# Estimates from a network trained on simulations for real and hypothetical materials (not simulated directly)

| formula | functional | remark | work of adhesion W_ad for rigid separation [J m⁻²] |
|---|---|---|---|
| a-SiO₂ covered by Nb₃Al | ML-DFT (r2SCAN) | a learned potential made the glass | 1.45 |